Estimates, from a fitted model

Columns: ML-estimated elastic constant C33 [GPa]; ML-estimated highest zone-centre phonon frequency [cm⁻¹]
Hf0.9016Zr0.0184Se: 220 220
Gd2Ga9CoSi2: 150 330
InIO4: 79 800
Co2O3 [R-3c]: 390 670
CsErZn4Cd2Te8: 54 210
Al0.096B0.544In0.13Ga0.23N: 410 1200
CaIF [P4/nmm]: 20 350
SmFeAl: 130 300